ML-r²SCAN gives orthorhombic Ga<sub>2</sub>O<sub>3</sub>RaSe (#44) (remark: without LO-TO splitting) a highest-frequency Γ mode without LO–TO splitting of 760 cm⁻¹.

ML-r2SCAN+rVV10 predicts that monoclinic C<sub>5</sub>H<sub>5</sub>Cr<sub>2</sub>GaO<sub>4</sub> (#4) (remark: without LO-TO splitting) has a highest-frequency Γ mode without LO–TO splitting of 3062 cm⁻¹.

ML-r²SCAN gives rhombohedral Ge<sub>23</sub>N<sub>32</sub>Ti (#166) (remark: without LO-TO splitting) a highest-frequency Γ mode without LO–TO splitting of 841 cm⁻¹.

ML-r²SCAN predicts that HfGe7O16 (C2/m) (remark: without LO-TO splitting) has a highest-frequency Γ mode without LO–TO splitting of 848 cm⁻¹.

ML-r2SCAN+rVV10 gives monoclinic Ac<sub>2</sub>AgAsO<sub>6</sub> (#15) (remark: without LO-TO splitting) a highest-frequency Γ mode without LO–TO splitting of 703 cm⁻¹.

ML-HSEsol predicts that orthorhombic Co<sub>2</sub>Ga<sub>10</sub>In<sub>3</sub>N<sub>15</sub> (#36) (remark: without LO-TO splitting) has a highest-frequency Γ mode without LO–TO splitting of 755 cm⁻¹.

ML-HSE predicts that monoclinic AcHfO<sub>6</sub>Ta (#7) (remark: without LO-TO splitting) has a highest-frequency Γ mode without LO–TO splitting of 848 cm⁻¹.

ML-r²SCAN gives monoclinic P<sub>8</sub>Sr<sub>5</sub> (#12) (remark: without LO-TO splitting) a highest-frequency Γ mode without LO–TO splitting of 457 cm⁻¹.